{"compound": "Hg(XeBr2)(AlBr4)2", "space_group": "P21/c", "method": "ML-r2SCAN+rVV10", "hole mass [m_e]": 7.8}
{"compound": "CaY16CrIn2Co15", "space_group": "C2/m", "method": "ML-DFT-r2SCAN", "estimated band gap [eV]": 0.00}